Within an ML model of the study of a defect (r²SCAN, against HSE06's band edges), phosphorus replacing silicon in SiS2 in I-42d (remark: further charges may be stable) is found to have a ΔE_f of the defect at midgap under optimal growth conditions for its formation of 0.72 eV.
Within ML-r²SCAN with HSE06 band edges, a native nitrogen interstitial in Na3CaZn2BN4 in P-3m1 (in the growth that favours it most) (remark: further charges may be stable) is found to have an E_form (E_F at midgap) of 2.88 eV.
Within ML-r²SCAN with HSE06 band edges, interstitial Ga in CaGa2SiO6 in P21/c (in the growth that favours it most) (remark: further charges may be stable) is found to have an E_form (E_F at midgap) of 1.73 eV.
Within an ML model of the study of a defect (r²SCAN, against HSE06's band edges), beryllium replacing boron in B4C in Cm (remark: further charges may be stable) is found to have a ΔE_f of the defect at midgap under optimal growth conditions for its formation of 0.46 eV.
Iridium replacing nitrogen in Sr2CaBN3 in P4/mmm (in the growth that favours it most) was studied in ML-r²SCAN with HSE06 band edges (remark: further charges may be stable), where its E_form (E_F at midgap) equals 2.85 eV.
A native arsenic interstitial in Fe2AsP3 in Pm (in the growth that favours it most) was studied in ML-r²SCAN with HSE06 band edges (remark: further charges may be stable), where its E_form (E_F at midgap) equals 4.84 eV.
Within ML-r²SCAN with HSE06 band edges, a native yttrium interstitial in AcY7O12 in C2/c (in the growth that favours it most) (remark: further charges may be stable) is found to have an E_form (E_F at midgap) of -0.11 eV.
Within an ML model of the study of a defect (r²SCAN, against HSE06's band edges), aluminum replacing silicon in SiC in F-43m (remark: further charges may be stable) is found to have a ΔE_f of the defect at midgap under optimal growth conditions for its formation of 1.11 eV.
Within ML-r²SCAN with HSE06 band edges, holmium replacing potassium in KNa2BO3 in Pmmn (in the growth that favours it most) (remark: further charges may be stable) is found to have an E_form (E_F at midgap) of 1.18 eV.
Magnesium replacing aluminum in In2AlSb3 in I-4m2 (in the growth that favours it most) was studied in ML-r²SCAN+rVV10 with HSE06 band edges (remark: further charges may be stable), where its E_form (E_F at midgap) equals 0.12 eV.
Ag on Mg's site in Ag2MgGeS4 in Pmn21 (in the growth that favours it most) was studied in ML-r²SCAN with HSE06 band edges (remark: further charges may be stable), where its E_form (E_F at midgap) equals -0.05 eV.
Within ML-r²SCAN with HSE06 band edges, potassium replacing barium in Ba2ZnBi2 in Ibam (in the growth that favours it most) (remark: further charges may be stable) is found to have an E_form (E_F at midgap) of 0.12 eV.